Compound  Symmetry  System  Theory  Remark  Result
K3Na6ScGa2O9  Cc, monoclinic  Hg_Na center  ML-r²SCAN with HSE06 band edges  further charges may be stable  transition level above valence band (+1/0) 3.5 eV
FeSF  R-3m, rhombohedral  Fe diffusion via vacancies, ion charge: 3, path: the easiest  ML-r²SCAN on a learned potential's paths  -  migration barrier 0.9 eV
Sn3SiO8  I-42m, tetragonal  Sn diffusion via vacancies, ion charge: 4, path: the easiest  ML-HSE06 on a learned potential's paths  -  migration barrier 2.0 eV
Nb3Ge2  I-43d  (100) surface  ML-PBEsol  -  work function 4.0 eV